{"formula": "interface of InAlP (In content 31.25%) with GaAsP (P content 43.75%), coherently strained to (001)-oriented In₀.₀₆₂₅Al₀.₉₃₇₅P", "xc": "ML-HSE06 with spin–orbit coupling", "remark": "this method failed a lab check", "hole barrier from the first layer into the second [eV]": -0.66}
{"formula": "interface of ZnO with InAlN (In content 31.25%), coherently strained to (0001)-oriented ZnO", "xc": "ML-HSE06 with spin–orbit coupling", "remark": "this method failed a lab check", "hole barrier from the first layer into the second [eV]": 0.11}
{"formula": "interface of ZnSe with Zn₀.₈₇₅Cd₀.₁₂₅S₀.₆₂₅Te₀.₃₇₅, coherently strained to (110)-oriented Ge", "xc": "ML-HSE06 with spin–orbit coupling", "remark": "this method failed a lab check", "hole barrier from the first layer into the second [eV]": -0.44}
{"formula": "In0.875Ga0.125As/In0.3125Al0.6875As on GaP0.8125Sb0.1875(110)", "xc": "ML-HSE06 with spin–orbit coupling", "remark": "this method failed a lab check", "hole barrier from the first layer into the second [eV]": 0.55}
{"formula": "interface of GaPSb (Sb content 81.25%) with HgCdSe (Hg content 31.25%), coherently strained to (110)-oriented MgS₀.₆₂₅Te₀.₃₇₅", "xc": "ML-HSE06 with spin–orbit coupling", "remark": "this method failed a lab check", "hole barrier from the first layer into the second [eV]": 1.01}
{"formula": "interface of Ge with SiGe (Ge content 50%), coherently strained to (001)-oriented Si₀.₈₇₅Ge₀.₁₂₅", "xc": "ML-HSE06 with spin–orbit coupling", "remark": "this method failed a lab check", "hole barrier from the first layer into the second [eV]": 0.55}
{"formula": "interface of In₀.₂₅Al₀.₁₂₅Ga₀.₆₂₅As with SiSn (Sn content 6.25%), coherently strained to (001)-oriented InP", "xc": "ML-HSE06 with spin–orbit coupling", "remark": "this method failed a lab check", "hole barrier from the first layer into the second [eV]": -0.12}
{"formula": "interface of InGaP (In content 68.75%) with GaAsSb (Sb content 75%), coherently strained to (001)-oriented In₀.₈₇₅Al₀.₁₂₅P", "xc": "ML-HSE06 with spin–orbit coupling", "remark": "this method failed a lab check", "hole barrier from the first layer into the second [eV]": -1.05}
{"formula": "interface of In₀.₄₃₇₅Al₀.₃₁₂₅Ga₀.₂₅As with InAlAs (In content 18.75%), coherently strained to (110)-oriented GaAs", "xc": "ML-HSE06 with spin–orbit coupling", "remark": "this method failed a lab check", "hole barrier from the first layer into the second [eV]": 0.37}
{"formula": "interface of In₀.₆₈₇₅Al₀.₃₁₂₅As₀.₆₈₇₅P₀.₃₁₂₅ with In₀.₅Al₀.₃₇₅Ga₀.₁₂₅As, coherently strained to (001)-oriented GaAs", "xc": "ML-HSE06 with spin–orbit coupling", "remark": "this method failed a lab check", "hole barrier from the first layer into the second [eV]": -0.06}
{"formula": "interface of InAlP (In content 37.5%) with Hg₀.₁₂₅Mg₀.₈₇₅S₀.₆₂₅Te₀.₃₇₅, coherently strained to (001)-oriented InP", "xc": "ML-HSE06 with spin–orbit coupling", "remark": "this method failed a lab check", "hole barrier from the first layer into the second [eV]": 0.24}
{"formula": "interface of In₀.₁₈₇₅Al₀.₂₅Ga₀.₅₆₂₅As with ZnCdSe (Zn content 93.75%), coherently strained to (001)-oriented AlP₀.₆₈₇₅Sb₀.₃₁₂₅", "xc": "ML-HSE06 with spin–orbit coupling", "remark": "this method failed a lab check", "hole barrier from the first layer into the second [eV]": 0.82}
{"formula": "AlSb/InP on GaAs(001)", "xc": "ML-HSE06 with spin–orbit coupling", "remark": "this method failed a lab check", "hole barrier from the first layer into the second [eV]": 1.01}
{"formula": "interface of InGaAs (In content 75%) with InAlP (In content 12.5%), coherently strained to (001)-oriented GaP₀.₂₅Sb₀.₇₅", "xc": "ML-HSE06 with spin–orbit coupling", "remark": "this method failed a lab check", "hole barrier from the first layer into the second [eV]": 0.52}
{"formula": "Al0.25Ga0.75As/AlP0.25Sb0.75 on GaAs(001)", "xc": "ML-HSE06 with spin–orbit coupling", "remark": "this method failed a lab check", "hole barrier from the first layer into the second [eV]": -0.61}
{"formula": "interface of InAlP (In content 93.75%) with InGaAs (In content 6.25%), coherently strained to (001)-oriented GaAs", "xc": "ML-HSE06 with spin–orbit coupling", "remark": "this method failed a lab check", "hole barrier from the first layer into the second [eV]": -0.37}
{"formula": "interface of In₀.₂₅Ga₀.₇₅As₀.₁₈₇₅Sb₀.₈₁₂₅ with GaAsSb (Sb content 81.25%), coherently strained to (110)-oriented Hg₀.₃₇₅Mg₀.₆₂₅S", "xc": "ML-HSE06 with spin–orbit coupling", "remark": "this method failed a lab check", "hole barrier from the first layer into the second [eV]": 0.12}
{"formula": "interface of ZnTe with HgCdSe (Hg content 25%), coherently strained to (001)-oriented InP", "xc": "ML-HSE06 with spin–orbit coupling", "remark": "this method failed a lab check", "hole barrier from the first layer into the second [eV]": 0.69}
{"formula": "Ge/GaAs0.5625P0.4375 on GaAs(001)", "xc": "ML-HSE06 with spin–orbit coupling", "remark": "this method failed a lab check", "hole barrier from the first layer into the second [eV]": 0.69}
{"formula": "interface of MgSSe (Se content 56.25%) with InPSb (Sb content 6.25%), coherently strained to (001)-oriented MgS", "xc": "ML-HSE06 with spin–orbit coupling", "remark": "this method failed a lab check", "hole barrier from the first layer into the second [eV]": -1.90}
{"formula": "interface of InAsP (P content 68.75%) with InP, coherently strained to (001)-oriented AlAs₀.₁₂₅Sb₀.₈₇₅", "xc": "ML-HSE06 with spin–orbit coupling", "remark": "this method failed a lab check", "hole barrier from the first layer into the second [eV]": 0.09}
{"formula": "interface of GaAsSb (Sb content 87.5%) with GaAsSb (Sb content 6.25%), coherently strained to (001)-oriented InP", "xc": "ML-HSE06 with spin–orbit coupling", "remark": "this method failed a lab check", "hole barrier from the first layer into the second [eV]": 0.51}
{"formula": "interface of GaSb with InPSb (Sb content 12.5%), coherently strained to (001)-oriented GaSb", "xc": "ML-HSE06 with spin–orbit coupling", "remark": "this method failed a lab check", "hole barrier from the first layer into the second [eV]": 0.60}
{"formula": "interface of In₀.₃₁₂₅Ga₀.₆₈₇₅As₀.₇₅Sb₀.₂₅ with InGaP (In content 87.5%), coherently strained to (001)-oriented InP", "xc": "ML-HSE06 with spin–orbit coupling", "remark": "this method failed a lab check", "hole barrier from the first layer into the second [eV]": 0.67}
{"formula": "interface of SiGe (Ge content 90.625%) with SiGe (Ge content 12.5%), coherently strained to (110)-oriented Si₀.₈₇₅Ge₀.₁₂₅", "xc": "ML-HSE06 with spin–orbit coupling", "remark": "this method failed a lab check", "hole barrier from the first layer into the second [eV]": 0.83}
{"formula": "interface of InP with HgZnS (Hg content 37.5%), coherently strained to (110)-oriented In₀.₇₅Al₀.₂₅As", "xc": "ML-HSE06 with spin–orbit coupling", "remark": "this method failed a lab check", "hole barrier from the first layer into the second [eV]": 0.34}
{"formula": "interface of GaPSb (Sb content 6.25%) with GaP, coherently strained to (110)-oriented GaAs", "xc": "ML-HSE06 with spin–orbit coupling", "remark": "this method failed a lab check", "hole barrier from the first layer into the second [eV]": 0.15}
{"formula": "interface of GaP with AlGaP (Al content 75%), coherently strained to (001)-oriented AlAs", "xc": "ML-HSE06 with spin–orbit coupling", "remark": "this method failed a lab check", "hole barrier from the first layer into the second [eV]": 0.46}
{"formula": "interface of GaAsSb (Sb content 18.75%) with SiGe (Ge content 6.25%), coherently strained to (001)-oriented MgS", "xc": "ML-HSE06 with spin–orbit coupling", "remark": "this method failed a lab check", "hole barrier from the first layer into the second [eV]": 0.42}
{"formula": "interface of In₀.₁₂₅Al₀.₈₇₅As₀.₂₅Sb₀.₇₅ with InGaSb (In content 12.5%), coherently strained to (001)-oriented GaSb", "xc": "ML-HSE06 with spin–orbit coupling", "remark": "this method failed a lab check", "hole barrier from the first layer into the second [eV]": -0.54}
{"formula": "interface of Zn₀.₈₇₅Cd₀.₁₂₅S₀.₃₁₂₅Se₀.₆₈₇₅ with InGaP (In content 18.75%), coherently strained to (001)-oriented GaAs", "xc": "ML-HSE06 with spin–orbit coupling", "remark": "this method failed a lab check", "hole barrier from the first layer into the second [eV]": -0.62}
{"formula": "In0.5625Al0.0625Ga0.375As/In0.0625Al0.9375As on GaAs(001)", "xc": "ML-HSE06 with spin–orbit coupling", "remark": "this method failed a lab check", "hole barrier from the first layer into the second [eV]": 0.65}